ML-r2SCAN+rVV10 gives K<sub>2</sub>PtSe<sub>2</sub> (Immm) an elastic modulus c<sub>44</sub> of 10 GPa.
ML-DFT-r2SCAN gives LaNi<sub>3</sub>Rh<sub>2</sub> (Cmmm) an elastic modulus c<sub>44</sub> of 70 GPa.